| formula | method | remark | electron barrier [eV] |
|---|---|---|---|
| Eu on a 3C-SiC(100) substrate | ML-r2SCAN with HSE06 band edges | this method failed a lab check | 0.5 |
| WP$_2$ on a GaAs(100) substrate | ML-r2SCAN with HSE06 band edges | this method failed a lab check | 0.7 |
| MoP on a GaN(000$\bar{1}$) substrate | ML-r2SCAN with HSE06 band edges | this method failed a lab check | -0.1 |
| La on GaN(0001) | ML-r2SCAN with HSE06 band edges | this method failed a lab check | 0.5 |
| MoAl$_5$ on a GaSb(110) substrate | ML-r2SCAN with HSE06 band edges | this method failed a lab check | 0.3 |
| W$_5$Si$_3$ on a ZnS(001) substrate | ML-r2SCAN with HSE06 band edges | this method failed a lab check | 1.3 |
| Lu on c-BN(001) | ML-r2SCAN with HSE06 band edges | this method failed a lab check | 3.4 |
| Zr$_2$Ga on an InGaP$_2$(110) substrate | ML-r2SCAN with HSE06 band edges | this method failed a lab check | 0.8 |
| CaAu$_5$ on a SiGe(100) substrate | ML-r2SCAN with HSE06 band edges | this method failed a lab check | 0.6 |
| Pt$_3$Te$_4$ on a ZnO(10$\bar{1}$0) substrate | ML-r2SCAN with HSE06 band edges | this method failed a lab check | 0.7 |
| NbIr$_3$ on a CdTe(110) substrate | ML-r2SCAN with HSE06 band edges | this method failed a lab check | 0.1 |
| Sc2Sb on Cd2SeTe(110) | ML-r2SCAN with HSE06 band edges | this method failed a lab check | -0.4 |
| TaAl$_3$ on an AlGaAs$_2$(110) substrate | ML-r2SCAN with HSE06 band edges | this method failed a lab check | 0.7 |
| LaIr$_5$ on a Ga$_2$AsSb(110) substrate | ML-r2SCAN with HSE06 band edges | this method failed a lab check | 0.1 |
| HfAl$_3$ on a diamond(110) substrate | ML-r2SCAN with HSE06 band edges | this method failed a lab check | 4.4 |
| LuSi on an InGaAs$_2$(110) substrate | ML-r2SCAN with HSE06 band edges | this method failed a lab check | -0.2 |
| Sr$_5$Si$_3$ on a ZnO(10$\bar{1}$0) substrate | ML-r2SCAN with HSE06 band edges | this method failed a lab check | -0.2 |
| WN on 6H-SiC(0001) | ML-r2SCAN with HSE06 band edges | this method failed a lab check | 0.7 |
| Ir on SiGe(001) | ML-r2SCAN with HSE06 band edges | this method failed a lab check | 0.8 |
| ReSi on diamond(111) | ML-r2SCAN with HSE06 band edges | this method failed a lab check | 4.5 |
| YPt3 on Ge(110) | ML-r2SCAN with HSE06 band edges | this method failed a lab check | 0.6 |
| Co on an AlN(0001) substrate | ML-r2SCAN with HSE06 band edges | this method failed a lab check | 3.0 |
| Hf$_3$Si$_2$ on a H-terminated diamond(100) substrate | ML-r2SCAN with HSE06 band edges | this method failed a lab check | 4.9 |
| YGa6 on AlGaN2(10-10) | ML-r2SCAN with HSE06 band edges | this method failed a lab check | 1.7 |